{"formula": "Pt4O2N3(0001) surface", "sg": "R-3m", "xc": "ML-r2SCAN meta-GGA", "WF [eV]": 6.6}
{"formula": "HgDyCuTe3(151) surface", "sg": "Cmcm", "xc": "ML-r2SCAN+rVV10", "remark": "4f levels left out", "ionization potential [eV]": 4.9}
{"formula": "orthorhombic RuSb2(010) with a trigonal Si3N4(10-10) overlayer", "xc": "ML-r2SCAN+rVV10", "remark": "this method failed a lab check", "interfacial work of separation [J/m2]": 1.4}
{"formula": "Sc3Co7Zn2", "sg": "R-3m", "xc": "ML-r2SCAN meta-GGA", "ωp [eV]": 3.0}
{"formula": "Li7VN4", "sg": "P-43m", "xc": "ML-r2SCAN meta-GGA", "formation enthalpy [eV per atom]": -0.9}
{"formula": "film of Zn(0001) on MoO3(100) (molybdite structure)", "xc": "ML-r2SCAN+rVV10 with HSE06 band edges", "n-type Schottky barrier height [eV]": 0.4}
{"formula": "SrLaCuSe3", "sg": "Cc", "case": "temperature: 300 K", "xc": "ML-r2SCAN+rVV10", "κL (isotopically pure) [W m-1 K-1]": 1.2}
{"formula": "Rh3InC", "sg": "Pm-3m", "case": "In–Rh exchange defect, charge: 0", "xc": "ML-r2SCAN meta-GGA", "antisite pair formation energy (nearby sites) [eV]": 3.7}
{"formula": "indium monophosphide", "sg": "F-43m", "case": "substitutional silicon impurity at the phosphorus site", "xc": "ML-HSE06 hybrid DFT", "remark": "further charges may be stable", "acceptor ionization energy (−/0) [eV]": 0.2}
{"formula": "In/3C-SiC(100)", "xc": "ML-r2SCAN meta-GGA", "interface energy per unit area [J/m2]": 1.6}
{"formula": "a-SiO2/a-HfO2 heterostructure with a ternary oxide interlayer of 75 cation% W and 25 cation% Cs", "xc": "ML-r2SCAN meta-GGA", "remark": "a learned potential made the glass; this method failed a lab check; the HfO2 is largely crystalline", "ΔVt [V]": -0.86}
{"formula": "a-HfO2 covered by crystalline TaScN2, with 2 interfacial O atoms per nm²", "xc": "ML-r2SCAN meta-GGA", "remark": "a learned potential made the glass; this method failed a lab check", "Φm,eff [eV]": 4.0}
{"formula": "Hf8Ga2Ni5P2N5", "sg": "P-6m2", "xc": "ML-r2SCAN meta-GGA", "shear elastic modulus [GPa]": 106}
{"formula": "amorphous Ta45Si22Al19B14 oxide", "xc": "ML-r2SCAN meta-GGA", "remark": "a learned potential made the glass", "εs": 9}
{"formula": "Zr2Si", "sg": "Fddd", "case": "(131) surface", "xc": "ML-r2SCAN meta-GGA", "WF [eV]": 3.8}
{"formula": "AlP1−xSbx (x = 0.3125)/In0.4375Ga0.5625As0.9375P0.0625 heterojunction, (001) orientation, at the in-plane lattice constant of Al0.1875Ga0.8125As", "xc": "ML-HSE06+SOC", "remark": "this method failed a lab check", "electron barrier from the first layer into the second layer [eV]": -0.3}